Estimates from a network trained on simulations for possibly hypothetical materials.

SnBi2Te4 (#63) by ML-r2SCAN+rVV10 -> predicted bandgap 0.45 eV
Yb2Ta6C7 (#164) by ML-r2SCAN meta-GGA -> predicted bandgap 0.00 eV